Approximate values: calculated results with some random noise added.

For the 3D migration energy barrier Em for diffusion of nitrogen-site phosphorus via nitrogen vacancies in zinc-blende boron nitride (+1 charge state), the approximate DFT-HSE06 value is 7.11 eV.
Question: For diffusion of indium-site germanium via indium vacancies in zinc-blende indium monophosphide (-2 charge state), what is the 3D migration energy barrier Em in approximate DFT-HSE06? Answer: 2.4 eV.
For chlorine interstitial migration in zinc-blende aluminium arsenide (+1 charge state), the 3D migration energy barrier Em at the approximate DFT-HSE06 level of theory is 1.54 eV.
Within approximate DFT-HSE06, the migration energy barrier Em parallel to the (0 0 1) plane for germanium interstitial migration in corundum aluminum(III) oxide (neutral) comes to about 1.7 eV.
Note that the approximate DFT-HSE06 3D migration energy barrier Em for Sn migration by the interstitial mechanism in GaP (F-43m, zinc-blende, charge +2) is about 1.56 eV.
Result for magnesium interstitial migration in 3C-carborundum (+2 charge state), approximate DFT-HSE06 level, 3D migration energy barrier Em: about 2.4 eV.
For the migration energy barrier Em parallel to the (0 0 1) plane for aluminum interstitial migration in wurtzite gallium mononitride (+3 charge state), the approximate DFT-HSE06 value is 1.04 eV.
When Hf migration by the interstitial mechanism in SiC (P63mc, 4H, charge +4) is treated with approximate DFT-r2SCAN, the migration energy barrier Em parallel to the (0 0 1) plane is 2.2 eV.
The 3D migration energy barrier Em that approximate DFT-r2SCAN assigns to Be migration by the interstitial mechanism in Ge (Fd-3m, diamond-cubic, charge +2) is 0.09 eV.
